Crystal  Symmetry  Case  Method  Remark  Result
CoAl(110) on ThO2(111) (fluorite structure)  -  -  ML-r2SCAN+rVV10  this method failed a lab check  separation work 1.12 J m⁻²
PdZn on gallium arsenide (100)  -  -  ML-r2SCAN with HSE06 band edges  this method failed a lab check  Schottky barrier height for electrons 0.67 eV
La2CuAlO6  No. 53  neutral oxygen-site vacancy, O-rich growth conditions  ML-r2SCAN meta-GGA  -  defect formation enthalpy ΔH_f 1.61 eV
MgHg3Se4  No. 215  bromine on the selenium site  ML-HSE06 hybrid DFT  further charges may be stable  E(+/0) - E_VBM 0.75 eV
CaGeAs2  No. 122  tungsten on the arsenic site  ML-r2SCAN with HSE06 band edges  further charges may be stable  E(0/-) - E_VBM 0.60 eV
BaAuInS3  Cmcm  Au vacancy  ML-HSE06 hybrid DFT  further charges may be stable  E(0/-) - E_VBM 0.09 eV
AgCuZrSe3  No. 63  -  ML-r2SCAN meta-GGA  -  hole eff. mass 0.46 m_e
Ir2MnSi  I4/mmm  (001) surface  an ML model of the study of adsorption in HSE06+D4 (starting from r2SCAN's structures)  -  HSE06+D4 adsorption energy of sulfur -1.92 eV
aluminum nitride (10-10) (P6_3mc)/ditellurium pentoxide (100) (P2_1) interface  -  -  ML-r2SCAN+rVV10 with HSE06 band edges  -  E_v(film) - E_v(substrate) 0.62 eV
amorphous Sb13Te87  -  -  ML-r2SCAN+D3  a learned potential made the glass  ΔE_f 0.08 eV/atom
non-crystalline Al0.61Si0.39O0.812N0.588  -  -  ML-r2SCAN+rVV10  a learned potential made the glass  material density 3.00 g/cm^3
Cs6Pb3SnTe  No. 186  -  ML-r2SCAN+rVV10  -  formation energy from the elements -0.57 eV/atom
LuSc7Ti4O20  No. 164  -  ML-HSE06 hybrid DFT  -  optical permittivity ε_opt 4.50
Rb3TlAsO3F3  No. 107  -  ML-r2SCAN meta-GGA  -  optical dielectric constant calculated with r2SCAN 2.63
vanadium diboride on germanium (100)  -  -  ML-r2SCAN meta-GGA  -  interfacial energy σ 1.86 J m⁻²
non-crystalline Si0.66B0.34O1.22N0.407  -  -  ML-r2SCAN with HSE06's shift  a learned potential made the glass; this method failed a lab check  predicted Tauc optical gap 5.62 eV
HfZnN  P3m1  -  ML-GGA-PBEsol  -  predicted bandgap energy 0.00 eV
amorphous SiO2/HfO2 gate stack with SnO_x dipole layer  -  -  ML-r2SCAN meta-GGA  a learned potential made the glass; this method failed a lab check; the HfO2 is largely crystalline  ΔVt -0.016 V
magnesium hydride (100) (P4_2/mnm) grown on copper indium sulfide (101) (I-42d)  -  -  ML-r2SCAN+rVV10  this method failed a lab check  ideal work of separation (W_sep) 0.87 J m⁻²
RbTh2I5  No. 15  -  ML-HSE06 hybrid DFT  -  predicted bandgap energy 0.21 eV
RuV3S6  No. 182  -  ML-rev-vdW-DF2  -  formation energy from the elements -0.97 eV/atom
ScSb3Te6  R-3m  Mg on Sc's site, in the growth that favours it most  ML-r2SCAN+rVV10 with HSE06 band edges  further charges may be stable  formation energy (E_F = E_g/2) -0.17 eV
Mg2HgTeS2  Pm  -  ML-HSE06 hybrid DFT  -  predicted bandgap energy 1.89 eV
ZrPt2Ga4  No. 139  (1 0 1) slab  ML-BEEF-vdW, on RPBE's structures  -  N adsorption energy (BEEF-vdW) -0.29 eV
yttrium oxide (Y2O3)  No. 206  oxygen-site vacancy  ML-DD-RSH-CAM  further charges may be stable  E(0/-) - E_VBM 6.51 eV
non-crystalline Ge21Si6Sb12Te61 (at.%)  -  -  ML-r2SCAN+D3  a learned potential made the glass  predicted bandgap energy with band tails omitted 1.00 eV
MgSbS2F  No. 12  -  ML-r2SCAN+rVV10  -  electron effective mass m* 0.38 m_e
HfRu3Zn2  No. 164  -  ML-r2SCAN meta-GGA  -  incompressibility 206 GPa
RbScS2  No. 26  (1 0 0) slab, from the bulk band edges  ML-HSE06 hybrid DFT  -  ionization potential 4.83 eV
MgHgAs4  No. 5  -  ML-r2SCAN+rVV10  without LO-TO splitting  top zone-centre optical mode 292 1/cm
CoIr  No. 129  -  ML-r2SCAN meta-GGA  -  intrinsic resistivity at 300 K 10.0 μΩ·cm
CaMg2Br6  C2/m  -  ML-r2SCAN+rVV10  -  incompressibility 20.9 GPa